ML-r²SCAN+rVV10 gives As (R-3m, No. 166) a CIELAB lightness L* of 79.4.

ML-DFT (r2SCAN) gives CaTa<sub>9</sub>Ga<sub>6</sub>CoRe<sub>6</sub> (P4/mmm, No. 123) a CIELAB lightness L* of 76.9.

ML-DFT (r2SCAN) predicts that Mg<sub>5</sub>Cu<sub>4</sub>Zn (P4/mmm, No. 123) has a CIELAB lightness L* of 93.8.

ML-DFT (r2SCAN) predicts that Nb<sub>12</sub>RuIn<sub>3</sub> (I4, No. 79) has a CIELAB lightness L* of 82.1.

ML-DFT (r2SCAN) gives LaAg<sub>5</sub>Ga<sub>2</sub> (Immm, No. 71) a CIELAB lightness L* of 84.7.

ML-DFT (r2SCAN) predicts that Ca<sub>2</sub>SrNi<sub>4</sub>In<sub>2</sub> (C2/m, No. 12) has a CIELAB lightness L* of 78.3.

ML-r²SCAN+rVV10 predicts that Ca<sub>5</sub>In<sub>3</sub>Se<sub>8</sub> (R-3m, No. 166) has a CIELAB lightness L* of 52.8.

ML-DFT (r2SCAN) predicts that Y<sub>2</sub>Rh<sub>2</sub>Ge (C2/c, No. 15) has a CIELAB lightness L* of 75.5.

ML-DFT (r2SCAN) gives Hf7B6C3 (Cmmm) a CIELAB lightness L* of 74.8.

ML-DFT (r2SCAN) predicts that MnFe<sub>3</sub>Si<sub>6</sub> (Pbcn, No. 60) has a CIELAB lightness L* of 73.4.

ML-DFT (r2SCAN) predicts that WCo<sub>2</sub>NiP<sub>4</sub> (Imma, No. 74) has a CIELAB lightness L* of 75.1.

ML-DFT (r2SCAN) gives Mg<sub>3</sub>ZrFe<sub>3</sub>Ag<sub>4</sub>Rh<sub>9</sub> (P1, No. 1) a CIELAB lightness L* of 81.1.

ML-DFT (r2SCAN) predicts that TePdAgIn (F-43m, No. 216) has a CIELAB lightness L* of 74.1.

ML-DFT (r2SCAN) predicts that Ba<sub>4</sub>Ge<sub>3</sub>Sn (Pmm2, No. 25) has a CIELAB lightness L* of 70.8.

ML-DFT (r2SCAN) predicts that CaScAu4Pd2 (R-3m) has a CIELAB lightness L* of 77.7.

ML-DFT (r2SCAN) predicts that La14Mn2Ni28BiSb7As22 (R3) has a CIELAB lightness L* of 74.3.

ML-DFT (r2SCAN) gives TbPdZn (P-62m) a CIELAB lightness L* of 77.6.

ML-DFT (r2SCAN) gives Ta<sub>2</sub>Sn<sub>3</sub>Al (C2/m, No. 12) a CIELAB lightness L* of 76.8.

ML-r²SCAN+rVV10 gives Ba4AuSn2P2 (C2/m) a CIELAB lightness L* of 67.3.

ML-DFT (r2SCAN) gives CaAgZn<sub>10</sub> (Pmmm, No. 47) a CIELAB lightness L* of 86.0.

ML-DFT (r2SCAN) predicts that Mg3Sb3As10Pd5 (P4/mmm) has a CIELAB lightness L* of 80.8.

ML-r²SCAN+rVV10 predicts that BaMnZnP (P4/nmm, No. 129) has a CIELAB lightness L* of 67.7.

ML-DFT (r2SCAN) predicts that Ca<sub>2</sub>NiPaGa<sub>4</sub> (Amm2, No. 38) has a CIELAB lightness L* of 78.4.

ML-DFT (r2SCAN) predicts that MoRh<sub>4</sub>Cu (P1, No. 1) has a CIELAB lightness L* of 87.9.

ML-DFT (r2SCAN) predicts that Ca6Sc9Ni16Ag10Pd24 (R3m) has a CIELAB lightness L* of 79.6.

ML-DFT (r2SCAN) gives Cu<sub>3</sub>Rh<sub>8</sub>B<sub>6</sub> (Fmmm, No. 69) a CIELAB lightness L* of 76.6.

ML-DFT (r2SCAN) gives Y<sub>2</sub>Nb<sub>4</sub>SiNiPtC<sub>3</sub> (P-6m2, No. 187) a CIELAB lightness L* of 75.4.

ML-DFT (r2SCAN) predicts that Ca<sub>6</sub>Zr<sub>27</sub>Cu<sub>6</sub>Rh<sub>3</sub>Pb<sub>2</sub> (C2/m, No. 12) has a CIELAB lightness L* of 79.0.

ML-DFT (r2SCAN) gives Zn<sub>2</sub>Ga<sub>6</sub>Se (C2/m, No. 12) a CIELAB lightness L* of 87.1.

ML-DFT (r2SCAN) gives CuPtS<sub>3</sub> (C2/m, No. 12) a CIELAB lightness L* of 70.0.

ML-DFT (r2SCAN) predicts that Mg<sub>2</sub>AlZn<sub>2</sub>In<sub>2</sub>Si (Cm, No. 8) has a CIELAB lightness L* of 89.1.

ML-DFT (r2SCAN) gives ZrTaAl<sub>2</sub> (Pnma, No. 62) a CIELAB lightness L* of 77.1.